Estimates, from a fitted model

For each compound: ML-estimated bulk modulus [GPa]; ML-estimated melting temperature [K]
Sc0.6W0.4As2 = 120, 1600
SbS = 27, 870
V5MnO8 = 180, 2000
EuBr2 = 29, 1000
Mn0.7Mg0.3O = 150, 2000
Co1.57Ni4.43 = 190, 1700
La0.1Ho0.9 = 40, 1500
Be12Ca = 100, 1700
SrRu2Si2 = 90, 1800
Sc1.62Y0.38O3 = 180, 2500
EuMoO4 = 90, 1700
Se3SiZn = 39, 1100
Al5O2Zr2 = 130, 1700
Co0.96Fe0.04As = 150, 1300
Sr3Co1.4Ir0.6O6 (R-3c) = 120, 1600
CeNiP2 = 110, 1700